# A fitted model's guesses for materials that may not exist

When monoclinic CsKZnI₄ (P2₁/m) is calculated with ML-DFT-HSE06, the estimated E_gap is 4.2 eV.